Properties predicted by machine learning for real and hypothetical materials (not calculations).

With ML-r²SCAN+rVV10 with HSE06 band edges, we obtain for a film of LaInO$_3$(110) on ZnF$_2$(101) a VBM of LaInO$_3$ relative to ZnF$_2$ of 1.97 eV.
Calculations on an AuZn/a-ZrO$_2$ gate stack with ML-r2SCAN (remark: a learned potential made the glass) yield an unrelaxed W$_{ad}$ of 1.02 J m⁻².
With ML-r²SCAN+D4, we obtain for H2Ge2O3 in R3m a predicted band gap E$_g$ of 4.68 eV.
Calculations on As$_2$K$_2$SSe$_3$ in No. 1 with ML-r²SCAN+rVV10 yield a conduction-band effective mass of 0.72 m_0.